The (100) facet of Nb3Os (No. 223) was studied in ML-r2SCAN+rVV10, where its specific surface energy equals 3.11 J m⁻².

Within ML-r2SCAN, the (1-10) facet of Be8Sr8Au16BiP31 (No. 1) is found to have a specific surface energy of 0.64 J m⁻².

Within ML-r2SCAN, the (10-17) surface of KScO2 (R-3m) is found to have a specific surface energy of 0.72 J m⁻².

The (001) facet of ScBeSi (No. 129) was studied in ML-r2SCAN, where its specific surface energy equals 1.15 J m⁻².